These calculated values have been blurred a little, so none is exact.

The entry for a TiTc(110) (Pm-3m)/TiSi₂(021) (Cmcm) junction records the approximate r2SCAN+rVV10 work of separation as about 4.27 J/m².
Estimated work of separation for a Ca₄P₂O(001) (I4/mmm)/Bi₁₂SiO₂₀(100) (I23) junction (approximate r2SCAN+rVV10): about 0.94 J/m².
The value we adopt for the approximate r2SCAN+rVV10 work of separation of a RhF₃(01-12) (R-3c)/Si₂N₂O(110) (Cmc2₁) junction is 2.0 J/m².
The value we adopt for the approximate r2SCAN+rVV10 work of separation of Pbam Ca2SnO4(101) on F-43m GaP(110) is about 0.6 J/m².
The approximate r2SCAN+rVV10 prediction for the work of separation of a SrCO₃(001) (Pnma)/Ba₃P₄(010) (Fdd2) junction is 0.46 J/m².
With the approximate r2SCAN+rVV10 functional, the work of separation for Pm-3m LuPd(100) on P6322 CaTa4O11(11-22) (remark: this method failed a lab check: work of separation) works out to 2.0 J/m².
The table lists the approximate r2SCAN+rVV10 work of separation for a CdS(100) (F-43m)/Te(10-10) (P3₁21) junction as about 0.1 J/m².
